Calculated results with some random noise added

We ran approximate HSE06 on the nearest-neighbour pair of Ca substituting for Hf and one Y atom in place of a host Hf atom in monoclinic HfO2 (remark: the host may rearrange around Ca_Hf–Y_Hf(0); the host may rearrange around Ca_Hf(0)) and found that its binding energy of the neutral pair is 0.79 eV.